Estimates, from a fitted model

For each compound: ML-estimated band gap [eV]; ML-estimated volume per atom [Å³ per atom]; ML-estimated formation enthalpy [eV/atom]; ML-estimated high-frequency relative permittivity; ML-estimated temperature of fusion [kelvin]
Rb$_{4}$Ge(BaSe$_{3}$)$_{4}$, 1.77, 33.4, -1.38, 4.80, 1000
KB6Mo4N2Cl20, 3.10, 23.2, -1.11, 3.27, 520
Hg0.95Mg0.05Cr2S4, 1.37, 19.06, -0.78, 8.2, 1500
Ba$_{3}$Ta$_{2}$CdSe$_{9}$, 1.31, 27.9, -1.43, 7.9, 1400
Ba$_{0.95}$Ca$_{0.05}$Ge$_{2}$As$_{2}$, 0.79, 26.2, -0.58, 13.9, 1200
Al$_{1.34}$Ga$_{0.66}$O$_{3}$, 7.08, 9.10, -3.08, 3.19, 2000
Y$_{3}$Bi$_{6}$AuO$_{12}$F$_{6}$, 2.50, 14.88, -2.31, 4.40, 1200
KSrBO$_{3}$, 5.88, 14.72, -2.85, 2.64, 1500